Neural-network predictions (not first-principles results).

HfNi3Pt4 (I4/mmm) / ML-r²SCAN / K0: 225 GPa
intermetallic AlIn2Ni2Ir (Pmma) / ML-r²SCAN / K0: 150 GPa
Cs2S2O6 (P63mc) / ML-r²SCAN+rVV10 / K0: 20.5 GPa
strontium magnesium silver germanide (SrMgAg2Ge2) (P-3m1) / ML-r²SCAN / K0: 62 GPa